Machine-learning estimates for materials that may not exist (not simulated directly):

At the ML-DFT-r2SCAN level, a neutral Ba vacancy (VBa) in Ba2NbO6Sr (C2/m) (in the barium-rich limit) shows a formation energy of 8.08 eV.
According to ML-DFT-r2SCAN, a neutral N vacancy in Ti3B4N (R-3m) (N-rich) has a formation energy of 3.49 eV.
According to ML-r2SCAN+rVV10, a neutral As vacancy (VAs) in AsCoCr (Pnma) (in the arsenic-rich limit) has a formation energy of 3.18 eV.
At the ML-r2SCAN+rVV10 level, a neutral S vacancy (VS) in AgCsKNbS4 (C2/c) (in the sulfur-rich limit) shows a formation energy of 3.07 eV.
According to ML-DFT-r2SCAN, a neutral O vacancy (VO) in zirconium silicate (ZrSiO4) (I4_1/a) (in the oxygen-rich limit) has a formation energy of 6.26 eV.
At the ML-r2SCAN+rVV10 level, a neutral Te vacancy (VTe) in AgKTe3Ti (Cmcm) (in the tellurium-rich limit) shows a formation energy of 1.42 eV.
At the ML-DFT-r2SCAN level, a neutral S vacancy in NaBa3SrSiS4 (I-4) (S-rich) shows a formation energy of 5.00 eV.
According to ML-DFT-r2SCAN, a neutral N vacancy in MgAl2SnN4 (Pmn21) (N-rich) has a formation energy of 3.57 eV.
According to ML-DFT-r2SCAN, a neutral N vacancy (Vac_N) in CrN4VZr2 (P6_3/mmc) (in the nitrogen-rich limit) has a formation energy of 2.25 eV.
At the ML-DFT-r2SCAN level, a neutral O vacancy (VO) in PbSb2O6-type manganese antimonate (in the oxygen-rich limit) shows a formation energy of 3.85 eV.
At the ML-DFT-r2SCAN level, a neutral O vacancy in RbNa3(O2)4 (I4/mmm) (O-rich) shows a formation energy of 0.23 eV.
At the ML-DFT-r2SCAN level, a neutral Ac vacancy (VAc) in Ac2S7Si2 (I-4c2) (in the actinium-rich limit) shows a formation energy of 9.59 eV.
At the ML-DFT-r2SCAN level, a neutral Mg vacancy (VMg) in C9HfMg3Ni3Y12 (Cmmm) (in the magnesium-rich limit) shows a formation energy of 1.34 eV.
According to ML-DFT-r2SCAN, a neutral S vacancy (VS) in LaSTe2 (Cmcm) (in the sulfur-rich limit) has a formation energy of 3.23 eV.
At the ML-r2SCAN+D4 level, a neutral S vacancy (VS) in Cu2MnS4Si (Pmn2_1) (in the sulfur-rich limit) shows a formation energy of 3.15 eV.
At the ML-DFT-r2SCAN level, a neutral Ru vacancy in Ca4Al2As2Ru3 (R-3m) (Ru-rich) shows a formation energy of 0.72 eV.